# Neural-network predictions for materials that may not exist (not simulated directly)

compound & space group & functional & bulk elastic modulus [GPa] \\
\hline
Sr$_5$Sc$_5$Al$_7$BiP & I4/mcm, no. 140 & ML-DFT-r2SCAN & 48.1 \\